A fitted model's guesses for real and hypothetical materials (not calculations)

[ML-r2SCAN with HSE06 band edges] InMg₂AgS₄ (I4̄2m), Ag antisite on the Mg site (AgMg), at the chemical potential limit most favorable to the defect (remark: further charges may be stable): defect formation energy E^f for a mid-gap Fermi level = 0.40 eV
[ML-r2SCAN] Ti3Tl (I4/mmm), (001) surface: γ_surf = 1.67 J m-2
[ML-r2SCAN] W₃Cr₃Nb₈Zr₃ (Pmmm): compression modulus = 155 GPa
[ML-r2SCAN+rVV10 with HSE06 band edges] CuAu (101) in contact with KTaO₃ (110): ΦBn = -0.17 eV
[an ML model of the study of adsorption in HSE06+D4 (starting from r2SCAN's structures)] Zn₂Pd₂La (P4/nmm), (001)-oriented surface: energy of adsorption of hydrogen from D4-corrected HSE06 = -0.53 eV
[ML-r2SCAN] AuAg (Fd3̄m), (311)-oriented surface: work function φ = 4.58 eV
[ML-r2SCAN] IrTe2 on AlN(10-10): interfacial energy = 2.22 J m-2
[ML-r2SCAN] Hf₂Sc₃Sb₃ (P6₃/mcm): unscreened plasma frequency = 2.70 eV
[ML-r2SCAN] K2TlHg2Bi4F19 (P1): formation enthalpy = -2.46 eV/atom
[ML-r2SCAN+rVV10] HfN (100) contact to ML ZrS₂: Wad (unrelaxed) = 2.18 J m-2
[ML-r2SCAN with HSE06 band edges] TiRu on GaN(000-1) (remark: this method failed a lab check): ΦBn = 1.06 eV
[ML-HSE06 with spin–orbit coupling] AlP/Al0.5625Ga0.4375As0.6875P0.3125 on GaAs0.875P0.125(110) (remark: this method failed a lab check): ΔEv (AlP relative to Al₀.₅₆₂₅Ga₀.₄₃₇₅As₀.₆₈₇₅P₀.₃₁₂₅) = -0.53 eV
[ML-r2SCAN+rVV10 with HSE06 band edges] tetragonal CaO₂ (001) on a MgAgAs-type HoAuSn (110) substrate (remark: 4f levels left out): ΔEv (CaO₂ relative to HoAuSn) = -2.30 eV
[ML-HSE06] Cd₆Al₅Mg₄Li₅S₂₀ (P1), In substituting for Cd (InCd) (remark: further charges may be stable): ε(+/0) − Ev = 3.10 eV
[ML-r2SCAN+rVV10] P2O3 (P21/c): formation enthalpy = -1.69 eV/atom
[ML-RPBE] SnAm2O6 (Pbcn), (100) surface: E_ads(S) from RPBE = 0.76 eV